Estimated by a model fitted to DFT

With ML-DFT-HSE06, we obtain for La on Zr's site next to interstitial Cu in monoclinic ZrO2 (P21/c) a binding energy (positive if they attract) (La_Zr(0) + Cu_i(+2) → La_Zr–Cu_i(+2)) of 0.57 eV.
Calculations on the Lu(Hf)–Oᵢ pair in monoclinic HfO₂ (P2₁/c) with ML-DFT-HSE06 yield a binding energy (positive if they attract) (Fermi level at the host's own trapped hole's level) of 0.55 eV.
With estimated DFT-HSE06, we obtain for the Mg(Zr)–Si(Hf) pair in ordered Hf₀.₅Zr₀.₅O₂ (Pc) (ordered alloy) a binding energy (positive if they attract) (Fermi level at the conduction band's bottom) of -0.22 eV.
Calculations on the Fe(Si)–Naᵢ pair in 4H-SiC with estimated DFT-HSE06 yield a binding energy (positive if they attract) (Fe_Si(-2) + Na_i(+1) → Fe_Si–Na_i(-1)) of 1.58 eV.